Estimated by a model fitted to DFT

1. R-3 Mo3Te4(10-11) on Pca21 ZrO2(100): ML-estimated r2SCAN+rVV10 (remark: this method failed a lab check: work of separation) work of separation 0.7 J/m²
2. CsCl-type NdCd(111)/cubic YMg(110) junction: ML-estimated r2SCAN+rVV10 work of separation 1.8 J/m²